Calculated results with some random noise added

Q: What does approximate hybrid DFT (HSE06) give for a Mg–N defect pair (Mg_Hf–N_O) in polar orthorhombic hafnium dioxide in #29?
A: The pair binding energy ((Mg_Hf-N_O)²⁺ from Mg_Hf⁻ + N_O³⁺, isolated defects minus complex) is 3.43 eV.

Q: What does approximate hybrid DFT (HSE06) give for a Sr–Y defect pair (Sr_Hf–Y_Zr) in ordered Hf0.5Zr0.5O2 in #7 (alloy in an ordered configuration)?
A: The pair binding energy ((Sr_Hf-Y_Zr)³⁻ from Sr_Hf²⁻ + Y_Zr⁻, isolated defects minus complex) is 0.17 eV.

Q: What does approximate hybrid DFT (HSE06) give for a C–H defect pair (C_O–H_i) in c-indium sesquioxide (remark: C_O–H_i(+7) may not be converged; C_O(+6) may not be converged)?
A: The pair binding energy ((C_O-H_i)⁷⁺ from C_O⁶⁺ + H_i⁺, isolated defects minus complex) is -1.95 eV.

Q: What does approximate hybrid DFT (HSE06) give for an O–vacancy defect pair (O_N–Va_N) in β-silicon nitride in #176 (remark: the host may rearrange around O_N–v_N(-4); O_N–v_N(-4) may not be converged; the host may rearrange around O_N(-3); some electrons of O_N(-3) may be the host's own)?
A: The pair binding energy ((O_N-Va_N)⁴⁻ from O_N³⁻ + Va_N⁻, isolated defects minus complex) is 0.99 eV.